Surrogate-model predictions for known or invented materials (not simulated directly)

InHfNiSn (Pmmm) by ML-DFT (r2SCAN) -> E<sub>f</sub> -0.26 eV atom⁻¹
Co<sub>2</sub>GaBO<sub>6</sub> (P2<sub>1</sub>/c) by ML-r2SCAN+U -> E<sub>f</sub> -1.77 eV atom⁻¹
BaMnTiF3 (Cc) by ML-DFT (r2SCAN) -> E<sub>f</sub> -2.78 eV atom⁻¹
CuCr<sub>2</sub>ZnP<sub>4</sub>O<sub>14</sub> (P1) by ML-r2SCAN+U -> E<sub>f</sub> -2.27 eV atom⁻¹
Mg$_{2}$O$_{8}$SSe (Cmmm) by ML-DFT (r2SCAN) -> E<sub>f</sub> -1.64 eV atom⁻¹
TbAs (I4mm) by ML-r2SCAN+rVV10 -> E<sub>f</sub> -1.74 eV atom⁻¹
FeB<sub>2</sub>Ga (Cmcm) by ML-DFT (r2SCAN) -> E<sub>f</sub> -0.02 eV atom⁻¹
WK<sub>3</sub>O<sub>5</sub> (P2<sub>1</sub>/c) by ML-r2SCAN+U -> E<sub>f</sub> -2.03 eV atom⁻¹
Ti<sub>4</sub>AlAs<sub>3</sub> (Pmmn) by ML-DFT (r2SCAN) -> E<sub>f</sub> -0.87 eV atom⁻¹
SrCaSnP<sub>2</sub>O<sub>8</sub> (P2<sub>1</sub>/m) by ML-DFT (r2SCAN) -> E<sub>f</sub> -2.75 eV atom⁻¹
LaAu(CO3)2 (C2/c) by ML-DFT (r2SCAN) -> E<sub>f</sub> -1.84 eV atom⁻¹
BiGa<sub>6</sub>Al<sub>12</sub> (R-3m) by ML-DFT (r2SCAN) -> E<sub>f</sub> 0.11 eV atom⁻¹
zinc chromate (Cmcm) by ML-r2SCAN+U -> E<sub>f</sub> -1.69 eV atom⁻¹
CaGeSb2 (P21) by ML-DFT (r2SCAN) -> E<sub>f</sub> -0.45 eV atom⁻¹
Ir<sub>2</sub>GeO<sub>6</sub> (P4<sub>2</sub>/mnm) by ML-DFT (r2SCAN) -> E<sub>f</sub> -1.20 eV atom⁻¹
Rb<sub>3</sub>FrH<sub>4</sub> (I4/mmm) by ML-r2SCAN+rVV10 -> E<sub>f</sub> -0.24 eV atom⁻¹